Estimates, from a fitted model

ML-estimated lattice constant a [Å]
Pm-3m Mg20K3Sb14 4.644
R3m NaSiNO 5.050
P-3m1 Mg7K2 7.41
Fd-3m Ba2Nb2O6F 7.74
Pm-3m YRh3B0.46C0.54 4.168
P-62m SiCdSn 6.58
P6/mmm Fe6Ge6Ho 5.162
R-3m Ba2AsBr 4.787
Pm-3m Ga3NPd 4.033
I41md CeSiTe 4.552
P4/mmm Al5IrCe 4.584
P4/nmm FeTbSiH 4.254
R-3m NaInS1.07Se0.93 3.873
Pm-3m Ca6ZnInO2 5.284
P-62m Zn6Ce2Si3 7.88
P312 SiZnTeO6 4.955